A fitted model's guesses (not first-principles results)

| crystal | space group | system | theory | remark | result |
|---|---|---|---|---|---|
| Ac3GeNaS3 | Pm-3m | Ac monovacancy | ML-DD-RSH-CAM | further charges may be stable | (0/+) level relative to the valence band maximum 0.14 eV |
| LiScHgS3 | Pna21 | - | ML-r2SCAN | - | static k value 18.1 |